## Sn in Cu at 700 K
ML-r²SCAN results
free energy change per solute atom on segregation from the bulk to grain boundaries: -0.6 eV

## Mo(Nb) alloy at 600 K
ML-r²SCAN results
free energy change per solute atom on segregation from the bulk to grain boundaries: -0.1 eV